Estimated by a model fitted to DFT

Mn2Au (001)/tetragonal GeO2 (100) interface / estimated r2SCAN+rVV10 (remark: this method failed a lab check: work of separation) / work per unit area to separate the interface into two free surfaces 2.12 J/m^2
TiRu (111)/Hf5Si3 (0001) interface / estimated r2SCAN+rVV10 / work per unit area to separate the interface into two free surfaces 5.41 J/m^2
YbPd (111)/trigonal SiO2 (10-10) interface / estimated r2SCAN+rVV10 (remark: this method failed a lab check: work of separation) / work per unit area to separate the interface into two free surfaces 2.68 J/m^2
NbAs (001)/Ag2F (01-11) interface / estimated r2SCAN+rVV10 / work per unit area to separate the interface into two free surfaces 3.18 J/m^2
Ce (001)/NbN (110) interface / estimated r2SCAN+rVV10 (remark: this method has passed no lab check, and failed one on pairs that react) / reversible work per unit area to separate the interface into two free surfaces 3.54 J/m^2
Pm-3m MgAu(110) on P63/mmc Pt2B(0001) / estimated r2SCAN+rVV10 / work per unit area to separate the interface into two free surfaces 3.05 J/m^2
I4/m Ba2CaWO6(001) on Pnnm OsP2(101) / estimated r2SCAN+rVV10 / work per unit area to separate the interface into two free surfaces 1.55 J/m^2
Pm-3m HoTl(110) on P63/mmc Ho(10-10) / estimated r2SCAN+rVV10 / work per unit area to separate the interface into two free surfaces 2.07 J/m^2
I4/mmm Ca4Bi2O(001) on P-3m1 CaZn2P2(0001) / estimated r2SCAN+rVV10 / work per unit area to separate the interface into two free surfaces 0.8 J/m^2
I4/mmm Ba2ZnN2(001) on P-1 Nb2Se9(010) / estimated r2SCAN+rVV10 / work per unit area to separate the interface into two free surfaces 0.82 J/m^2
tetragonal YSi2 (001)/orthorhombic BaTiO3 (100) interface / estimated r2SCAN+rVV10 (remark: this method failed a lab check: work of separation) / work per unit area to separate the interface into two free surfaces 1.61 J/m^2
P-3m1 Ta2C(01-11) on Pm-3m ErMg(110) / estimated r2SCAN+rVV10 / work per unit area to separate the interface into two free surfaces 2.83 J/m^2